Machine-learning estimates for real and hypothetical materials (not calculations):

ML-r2SCAN+rVV10 run on Zn (0001) coating on rock salt-type BaO (110) (remark: this method failed a lab check) finished: work of interfacial separation per unit area = 1.2 J/m^2
ML-r2SCAN run on ZnGa₂S₄ [Imma, no. 74] finished: elastic shear modulus = 40 GPa
ML-r2SCAN with HSE06 band edges run on interface between TaGe₂ and O-terminated diamond (110) (remark: this method failed a lab check) finished: Schottky barrier to the conduction band = 3.6 eV
ML-r2SCAN run on Sc₄Be₂Si₄MoO₁₉ [R3̄, no. 148] finished: elastic shear modulus = 83 GPa